Formula; Method; Remark; Electron Schottky barrier [eV]
Pnma NiGe(001)/Pm3̄m SrTiO₃(100) Schottky contact; ML-r2SCAN+rVV10 with HSE06 band edges; this method failed a lab check; 0.26
Fm3̄m Cu(100)/Pna2₁ ZnCl₂(110) Schottky contact, fit 3; ML-r2SCAN+rVV10 with HSE06 band edges; this method failed a lab check; 2.01
Fm3̄m Ag(100)/P4₁2₁2 TeO₂(100) Schottky contact, fit 3; ML-r2SCAN+rVV10 with HSE06 band edges; this method failed a lab check; 1.50
P3̄m1 Co₂AlSi₂(112̄0)/Fm3̄m MgS(100) Schottky contact; ML-r2SCAN+rVV10 with HSE06 band edges; this method failed a lab check; 1.52
Fm3̄m Ni(100)/P3̄m1 Sm₂O₂S(011̄1) Schottky contact; ML-r2SCAN+rVV10 with HSE06 band edges; "this method failed a lab check; 4f levels left out"; 1.29
Cmcm Pd₃Te₂(010)/C2/m Ga₄GeO₈(201̄) Schottky contact; ML-r2SCAN+rVV10 with HSE06 band edges; this method failed a lab check; -0.11
P4/mmm TiAl(110)/R3̄m TlBiTe₂(101̄1) Schottky contact, fit 4; ML-r2SCAN+rVV10 with HSE06 band edges; this method failed a lab check; -0.36
Fd3̄m LaPt₂(111)/I4̄ ZnGa₂S₄(100) Schottky contact; ML-r2SCAN+rVV10 with HSE06 band edges; this method failed a lab check; 1.22
Pnma IrSi(010)/Pnma GeS(100) Schottky contact; ML-r2SCAN+rVV10 with HSE06 band edges; this method failed a lab check; 0.86
P6₃/mmc C(0001)/P4mm PbTiO₃(100) Schottky contact; ML-r2SCAN+rVV10 with HSE06 band edges; this method failed a lab check; 1.51
P6/mmm YSi₂(101̄1)/Fm3̄m Li₃Sb(110) Schottky contact; ML-r2SCAN+rVV10 with HSE06 band edges; this method failed a lab check; 0.57
Fm3̄m TiN(100)/I4̄2m Zr₃GeO₈(001) Schottky contact; ML-r2SCAN+rVV10 with HSE06 band edges; this method failed a lab check; 1.19
P4/mbm Ta₃B₂(100)/Pmn2₁ Cu₂HgSiS₄(010) Schottky contact; ML-r2SCAN+rVV10 with HSE06 band edges; this method failed a lab check; 0.76
Fm-3m Au(111) on P42/mbc PdSe(110); ML-r2SCAN+rVV10 with HSE06 band edges; this method failed a lab check; 0.10
Pm-3m TmTl(110) on R-3m SrZrN2(10-14); ML-r2SCAN+rVV10 with HSE06 band edges; "this method failed a lab check; 4f levels left out"; -0.36
I4/mmm TiH₂(101)/P4̄2m AgIn₅Se₈(001) Schottky contact; ML-r2SCAN+rVV10 with HSE06 band edges; this method failed a lab check; 0.05
P-31m Ta2N(10-10) on F-43m GaAs(110); ML-r2SCAN+rVV10 with HSE06 band edges; this method failed a lab check; 0.72
P63/mmc Ru(0001) on Pnma PbBr2(001); ML-r2SCAN+rVV10 with HSE06 band edges; this method failed a lab check; 0.78
Fm3̄m TiC(100)/I4/mmm Sr₄P₂O(001) Schottky contact; ML-r2SCAN+rVV10 with HSE06 band edges; this method failed a lab check; 1.10
Pm3̄m AuZn(110)/Pmc2₁ ScAlN₂(100) [wurtzite (11-20)] Schottky contact; ML-r2SCAN+rVV10 with HSE06 band edges; this method failed a lab check; 2.26
P4/nmm TaMoN(001)/I4̄2d CuInTe₂(110) Schottky contact; ML-r2SCAN+rVV10 with HSE06 band edges; this method failed a lab check; 0.49
P2₁/m MoTe₂(001)/C2/c Lu₂SiO₅(111̄) Schottky contact; ML-r2SCAN+rVV10 with HSE06 band edges; this method failed a lab check; 3.93
Fm3̄m NbN(100)/Fm3̄m K₂Te(111) Schottky contact, fit 2; ML-r2SCAN+rVV10 with HSE06 band edges; this method failed a lab check; 0.55
Pm-3m VTc(110) on Fm-3m CoO(100); ML-r2SCAN+rVV10 with HSE06 band edges; this method failed a lab check; 2.03
Fm3̄m Cu(111)/Cmcm La₃TaO₇(001) Schottky contact; ML-r2SCAN+rVV10 with HSE06 band edges; this method failed a lab check; 1.91
P6₃/mmc PtSb(101̄1)/Fm3̄m BaSe(100) Schottky contact; ML-r2SCAN+rVV10 with HSE06 band edges; this method failed a lab check; 1.11
Pm-3n V3Ge(100) on P42/m La2Pd2O5(110); ML-r2SCAN+rVV10 with HSE06 band edges; this method failed a lab check; 0.75
Fm3̄m Pt(100)/I4mm BaSrTi₂O₆(110) [perovskite (100)] Schottky contact; ML-r2SCAN+rVV10 with HSE06 band edges; this method failed a lab check; 0.64
Fm3̄m Au(100)/Pna2₁ CdSiN₂(100) Schottky contact; ML-r2SCAN+rVV10 with HSE06 band edges; this method failed a lab check; 1.41
Pnma Cr₃C₂(001)/Fm3̄m MgO(100) Schottky contact; ML-r2SCAN+rVV10 with HSE06 band edges; this method failed a lab check; 2.74
I4/mmm Pt₂Si(100)/R3̄m TlBiS₂(0001) Schottky contact; ML-r2SCAN+rVV10 with HSE06 band edges; this method failed a lab check; 0.09
Pm-3m ZrRu(110) on F-43m BeO(111)B; ML-r2SCAN+rVV10 with HSE06 band edges; this method failed a lab check; 4.27